Surrogate-model predictions

crystal, theory, remark, separation work [J m-2]
film of BaPbO3 (121) (Imma) on Ca3SnO (110) (Pm-3m), surrogate r²SCAN+rVV10, -, 2.47
film of Cr2AlC (0001) (P63/mmc) on Cs2PtC2 (10-10) (P-3m1), surrogate r²SCAN+rVV10, this method failed a lab check: work of separation, 0.83
I4/mcm Mo2B(101) on Fm-3m Ar(111), surrogate r²SCAN+rVV10, this method failed a lab check: work of separation, 0.22
Pm-3m VTc(100) on Pm-3m Ni3Ge(111), surrogate r²SCAN+rVV10, -, 4.44
film of Mg (10-11) (P63/mmc) on BiScO3 (010) (Cc), surrogate r²SCAN+rVV10, this method failed a lab check: work of separation, 2.22
film of CaSnO3 (10-14) (R-3) on HfGeTe4 (010) (Cmc21), surrogate r²SCAN+rVV10, -, 0.34
film of Pt5Se4 (001) (P21/c) on Nb3B4 (001) (Immm), surrogate r²SCAN+rVV10, -, 3.02
film of TiC (100) (Fm-3m) on CdSnAs2 (100) (I-42d), surrogate r²SCAN+rVV10, this method failed a lab check: work of separation, 1
I4/m Hf5Te4(110) on P63/mmc Ti2AlN(0001), surrogate r²SCAN+rVV10, -, 2.57
film of Ti5Si3 (10-11) (P63/mcm) on K2Pt (110) (Fm-3m), surrogate r²SCAN+rVV10, this method failed a lab check: work of separation, 1.69
film of AuSn4 (001) (Ccce) on K3P (10-10) (P63/mmc), surrogate r²SCAN+rVV10, this method failed a lab check: work of separation, 1
film of FePt (101) (P4/mmm) on Y3GaO6 (110) (Cmc21), surrogate r²SCAN+rVV10, this method failed a lab check: work of separation, 0.96